| crystal | space group | case | theory | remark | result |
|---|---|---|---|---|---|
| CsBe2As2ClO11 | #2 | interstitial H | an ML model of the study of a defect (r2SCAN, against HSE06's band edges, with one trapped carrier's self-interaction removed) | further charges may be stable | defect formation energy for a midgap Fermi level, minimized over the allowed atomic chemical potentials 1.0 eV |
| CsLi2BS3 | #62 | F substituting for S, in the growth environment that most promotes this defect | ML-r2SCAN+rVV10 with HSE06 band edges | further charges may be stable | formation energy ΔEf with the Fermi level at the center of the bandgap 1.4 eV |